ML-r2SCAN with HSE06 band edges gives the point defect $\mathrm{Cl_{O}}$ in rhombohedral FrZn$_{2}$(BO$_{3}$)Cl$_{2}$ (R32) (in the growth that favours it most) (remark: further charges may be stable) a defect formation energy E^f for a mid-gap Fermi level of 1.7 eV.